Machine-learning estimates, not calculations

When I4/m Ta4N5(100) on Pm-3m HoRh(100) is calculated with ML-estimated r²SCAN+rVV10, the work of separation per unit area is 3.5 J m⁻².
We ran ML-estimated r²SCAN+rVV10 on the P63/mmc Zr3Al3C5(0001)/I-4 Ti3Ge(101) interface and found that its work of separation per unit area is 2.7 J m⁻².
We ran ML-estimated r²SCAN+rVV10 on the P21/m PbTi3O7(100)/Pnma gadolinium aluminate (001) interface and found that its work of separation per unit area is 1.8 J m⁻².
We ran ML-estimated r²SCAN+rVV10 on the P63/mmc Ti2AlC(0001)/Fm-3m sodium telluride (111) interface (remark: this method failed a lab check: work of separation) and found that its work of separation per unit area is 1.1 J m⁻².
We ran ML-estimated r²SCAN+rVV10 on P63/mmc Ti2GaN(10-10) on P63/mmc Zr2InN(0001) and found that its work of separation per unit area is 2 J m⁻².
When the Pnma nickel germanide (101)/P63/mmc V2GaC(10-10) interface is calculated with ML-estimated r²SCAN+rVV10, the work of separation per unit area is 2.2 J m⁻².
When Fm-3m Cu(111) on Pa-3 PdSb2(110) is calculated with ML-estimated r²SCAN+rVV10, the work of separation per unit area is 2.2 J m⁻².
We ran ML-estimated r²SCAN+rVV10 on rhenium(0001) on lithium oxide (111) (antifluorite structure) (remark: this method failed a lab check: a work of adhesion's change between two substrates) and found that its interface separation energy is 0.7 J m⁻².
When the P4/mmm CoPt(001)/P63/mmc BaAgSb(10-12) interface is calculated with ML-estimated r²SCAN+rVV10 (remark: this method failed a lab check: work of separation), the work of separation per unit area is 2.2 J m⁻².
We ran ML-estimated r²SCAN+rVV10 on the I4/mcm copper dialuminide (101)/Cmcm scandium monosilicide (010) interface and found that its work of separation per unit area is 2 J m⁻².
When the P63/mmc osmium(10-10)/P-3m1 GST(0001) interface is calculated with ML-estimated r²SCAN+rVV10 (remark: this method failed a lab check: work of separation), the work of separation per unit area is 1.8 J m⁻².
We ran ML-estimated r²SCAN+rVV10 on the P42/mnm tantalum dioxide (110)/Im-3m lithium(100) interface and found that its work of separation per unit area is 1.9 J m⁻².
We ran ML-estimated r²SCAN+rVV10 on the C2/c Ta6S(001)/P6/mmm zirconium diboride (11-20) interface and found that its work of separation per unit area is 5.5 J m⁻².
We ran ML-estimated r²SCAN+rVV10 on the R-3m cadmium cyanamide (11-20)/P42/mnm titanium dioxide (110) interface and found that its work of separation per unit area is 0.6 J m⁻².
When P63/mmc Tc(10-10) on P63/mmc RhTe(10-10) is calculated with ML-estimated r²SCAN+rVV10, the work of separation per unit area is 2.5 J m⁻².
We ran ML-estimated r²SCAN+rVV10 on calcium(001) on hafnium nitride (110) (rock salt structure) (remark: this method has passed no lab check, and failed one on pairs that react) and found that its interface separation energy is 2.5 J m⁻².